| Compound | Space group | Method | mh [mₑ] |
|---|---|---|---|
| LiLaSi2O6 | C2/c | ML-r²SCAN | 4.7 |
| K3NaSb4Pb2O16 | P-1 | ML-r²SCAN | 10.9 |
| Sb2SiSe5 | P21/c, monoclinic | ML-r2SCAN+rVV10 | 1.30 |
| K3Gd3As4S16 | C2/c, monoclinic | ML-r2SCAN+rVV10 | 3.18 |
| CsRb2K3Cl6 | C2/m, monoclinic | ML-r2SCAN+rVV10 | 5.1 |
| Cs2Sn2O3 | I213, cubic | ML-r2SCAN+rVV10 | 0.40 |
| H32C33O2F4 | P21/c, monoclinic | ML-r2SCAN+rVV10 | 10.5 |
| Cs2KCrBr6 | Fm-3m, cubic | ML-r2SCAN+U+rVV10 | 2.76 |
| C12H13NO3VSi | P-1, triclinic | ML-r2SCAN+rVV10 | 20.5 |
| V5SbO15 | P4/n, tetragonal | ML-r2SCAN+rVV10 | 2.84 |
| PtSrCa2S4 | Imma, orthorhombic | ML-r2SCAN+rVV10 | 1.19 |
| Na3CeSc2Se2S4 | P-1, triclinic | ML-r²SCAN | 40 |